Predictions of a model fitted to DFT for known or invented materials (not calculations).

monoclinic Nb3 O3 Se3 Y1 in Cm
functional: ML-r2SCAN meta-GGA
predicted SOC-corrected minimum direct gap: 0.84 eV

hexagonal Ag1 P2 Rb5 in P63/mmc
functional: ML-r²SCAN+rVV10
predicted SOC-corrected minimum direct gap: 0.74 eV

triclinic Al2 O11 P2 Sr3 in P1
functional: ML-GW (G0W0@r²SCAN)
predicted SOC-corrected minimum direct gap: 7.94 eV

BiIn2GaSe6 in C2/c
functional: ML-r²SCAN+rVV10
predicted SOC-corrected minimum direct gap: 1.32 eV

trigonal Cr8 Dy6 O33 in P-3m1
functional: ML-HSE06 hybrid DFT
remark: 4f levels left out
predicted SOC-corrected minimum direct gap: 3.49 eV

tetragonal Au1 Li1 S2 in I-42d
functional: ML-HSE06 hybrid DFT
predicted SOC-corrected minimum direct gap: 2.11 eV

cubic Ca2 Cl10 Cs1 Na2 Sb1 in P-43m
functional: ML-r²SCAN+rVV10
predicted SOC-corrected minimum direct gap: 3.78 eV

monoclinic Al15 Fr1 K2 N12 O6 in C2
functional: ML-HSE06 hybrid DFT
predicted SOC-corrected minimum direct gap: 4.37 eV